Estimates for ideal, clean interfaces

When monoclinic Ni₃Sn₄(100)/fcc Th(100) is calculated with ML-estimated r2SCAN+rVV10, the work of separation is 3.4 J/m².
When Pm-3m SrTiO3(110) on Fd-3m ZnAl2S4(110) is calculated with ML-estimated r2SCAN+rVV10, the work of separation is 1.1 J/m².
We ran ML-estimated r2SCAN+rVV10 on tetragonal Ir₃Si(001)/cubic PrN(100) (remark: this method failed a lab check: work of separation) and found that its work of separation is 3 J/m².
We ran ML-estimated r2SCAN+rVV10 on orthorhombic Nb₅B₆(010)/zinc-blende AlSb(110) (remark: this method failed a lab check: work of separation) and found that its work of separation is 2.9 J/m².
When WC-type ZrTe(101̄1)/tetragonal CdZnTe₂(112) [zincblende (110)] is calculated with ML-estimated r2SCAN+rVV10 (remark: this method failed a lab check: work of separation), the work of separation is 1.3 J/m².
When Pt(001) bonded to SnO₂(101) is calculated with ML-estimated r2SCAN+rVV10 (remark: this method failed a lab check: a work of adhesion's change between two substrates), the work of separation is 2.1 J/m².
When hexagonal Tb(0001)/SiC(100) [F4̄3m] is calculated with ML-estimated r2SCAN+rVV10 (remark: this method failed a lab check: work of separation), the work of separation is 5.1 J/m².
When tetragonal Ca₄As₂O(101)/tetragonal MgF₂(101) is calculated with ML-estimated r2SCAN+rVV10, the work of separation is 1 J/m².
When Fm-3m Al(110) on P-1 CaGe2O5(100) is calculated with ML-estimated r2SCAN+rVV10 (remark: this method failed a lab check: work of separation), the work of separation is 1.9 J/m².
We ran ML-estimated r2SCAN+rVV10 on orthorhombic RbO(011)/α-SnWO₄(010) and found that its work of separation is 0.4 J/m².
We ran ML-estimated r2SCAN+rVV10 on stannite Cu₂CdSnTe₄(101)/tetragonal ZnF₂(110) and found that its work of separation is 0.7 J/m².
When TaN(101̄1) [P6̄m2]/β-Mo₂N(100) is calculated with ML-estimated r2SCAN+rVV10, the work of separation is 4 J/m².
We ran ML-estimated r2SCAN+rVV10 on B2 ErMg(100)/M'-GdTaO₄(001) (remark: this method failed a lab check: work of separation) and found that its work of separation is 2.4 J/m².
We ran ML-estimated r2SCAN+rVV10 on orthorhombic BaSiO₃(001)/cubic Si(100) and found that its work of separation is 0.8 J/m².
When cubic Ir(111)/orthorhombic Ta₅B₆(010) is calculated with ML-estimated r2SCAN+rVV10, the work of separation is 6.5 J/m².
When hexagonal Ti(101̄1)/cubic ZnS(100) is calculated with ML-estimated r2SCAN+rVV10 (remark: this method failed a lab check: work of separation), the work of separation is 3.2 J/m².
When hexagonal Al₅C₃N(0001)/cubic CaS(100) is calculated with ML-estimated r2SCAN+rVV10, the work of separation is 0.6 J/m².
We ran ML-estimated r2SCAN+rVV10 on α-Pt₂Si(100)/rhombohedral BaSnF₆(011̄2) (remark: this method failed a lab check: work of separation) and found that its work of separation is 0.5 J/m².
We ran ML-estimated r2SCAN+rVV10 on AlB2-type YSi₂(112̄0)/orthorhombic RuB₂(100) and found that its work of separation is 2.4 J/m².
When tetragonal Pd₄Se(001)/bcc Cs(110) is calculated with ML-estimated r2SCAN+rVV10, the work of separation is 1.4 J/m².
We ran ML-estimated r2SCAN+rVV10 on TiSi₂(021) [Cmcm]/tetragonal TaAs(101) and found that its work of separation is 2.8 J/m².
When cubic Mo₃Si(111)/hexagonal Ti₂InN(0001) is calculated with ML-estimated r2SCAN+rVV10, the work of separation is 4.4 J/m².
When hexagonal Pd₂Si(101̄0)/SiC(111)B [F4̄3m] is calculated with ML-estimated r2SCAN+rVV10 (remark: this method failed a lab check: work of separation), the work of separation is 3.6 J/m².
We ran ML-estimated r2SCAN+rVV10 on cubic BaNbO₃(110)/tetragonal TiH₂(101) and found that its work of separation is 1.3 J/m².